This document contains no calculations or measurements, only machine-learned estimates of what each named method would give. Some random noise has been added.

For the 1NN complex of a substitutional Sc atom with one Mn atom in an interstitial position in silicon, the ML-HSE06 binding energy (cost of moving the two defects far apart, all species neutral) is 2.2 eV.
In this work, the pair binding strength (energy by which the neutral pair lies below its separate neutral constituents) for Ge (Fd-3m) with a single Mg atom replacing Ge sitting right next to interstitial C at the ML-HSE06 level is 1.77 eV.
The pair binding strength (energy by which the neutral pair lies below its separate neutral constituents) obtained with ML-HSE06 for a complex of interstitial Ta and F substituting for Ge at nearest-neighbour separation in SiGe (F-43m) is about 2.6 eV.
What does ML-HSE06 give for the binding energy of the added interstitial of the complex formed when one vanadium atom in an interstitial position joins a vacancy whose nearest neighbours include four Ge in silicon (remark: all defects neutral)? about 2.9 eV.
Question: For a single Ti interstitial immediately neighbouring a single Ta atom replacing Ge in germanium, what is the defect-pair binding energy (all species neutral, positive for attraction) in ML-HSE06? Answer: 1.7 eV.
